monoclinic Ag2 Mg1 O4 Si1 (Pc), Va_{O}^× center, O-rich by ML-r2SCAN+rVV10 -> formation energy 4.3 eV
TiHfO4 (I41/a) by ML-r²SCAN -> estimated band gap 3.6 eV
MgAl2S4 (Pnma), interstitial Cu, in the growth that favours it most by ML-r2SCAN with HSE06 band edges (remark: further charges may be stable) -> formation energy with Fermi level in mid gap 1.0 eV
amorphous SiO2-GeO2-Al2O3 (molar ratio 60.1:36.3:3.6) by ML-r2SCAN+rVV10 (remark: a learned potential made the glass) -> formation energy -2.5 eV/atom
SrMgSb4 (P21/c) by ML-HSE -> estimated band gap 0.6 eV
hexagonal As15 Bi10 O41 Sr1 V1 (P6_3mc) by ML-r²SCAN (remark: without LO-TO splitting) -> highest zone-center phonon frequency 825 cm⁻¹
orthorhombic Al2 Hf1 O5 (Cmcm), F_{O} center by ML-r2SCAN with HSE06 band edges (remark: further charges may be stable) -> transition level above valence band (+1/0) 5.7 eV
monoclinic Ag2 Mg1 S1 Se3 Si1 (Cm), Va_{Ag} center by ML-HSE (remark: further charges may be stable) -> transition level above valence band (0/-1) 0.1 eV